Approximate values from a learned model for materials that may not exist.

[ML-r²SCAN] IrNi2Cu15Sc18 in P1: ρ(300 K) = 46.3 μΩ cm
[ML-r2SCAN+rVV10] orthorhombic Na3AgO2(112) on cubic IrP3(110) (remark: this method failed a lab check): work of separation = 1.80 J/m²
[ML-r²SCAN] Y2Si3Ni in R-3m, (0001) facet: WF = 2.80 eV
[ML-r2SCAN with hybrid band edges] Si0.7Al0.3O1.59N0.18 gate dielectric on GaN (remark: a learned potential made the glass; this method failed a lab check): conduction-band offset ΔEc (Si0.7Al0.3O1.59N0.18 minus GaN) = 3.69 eV
[ML-r2SCAN+rVV10] AuPrTe2 in P1: G-modulus = 21.0 GPa
[ML-r2SCAN+rVV10 with HSE06 band edges] orthorhombic ZrGe2(021) on hexagonal AlN(10-10) (remark: this method failed a lab check): Schottky barrier height for electrons = 2.65 eV
[ML-r²SCAN] amorphous Mo oxynitride with 43% N (remark: a learned potential made the glass): static dielectric constant ε0 = 21.7
[ML-r2SCAN with HSE06's shift] amorphous B–Si–Mg–O–N (34.6 at.% B, 5.8 at.% Si, 4.5 at.% Mg, 29.2 at.% O and 25.9 at.% N) (remark: a learned potential made the glass; this method failed a lab check): estimated Tauc optical gap = 5.03 eV